Properties predicted by machine learning for possibly hypothetical materials (not calculations).

crystal  theory  remark  hole barrier from the first layer into the second [eV]
interface of Al0.5Ga0.5As0.0625Sb0.9375 with Al0.6875In0.3125As, pseudomorphic on InP(001)  ML-HSE06 + SOC  this method failed a lab check  0.93
CdS0.6875Se0.3125/MgSe on Ge(110)  ML-HSE06 + SOC  this method failed a lab check  0.53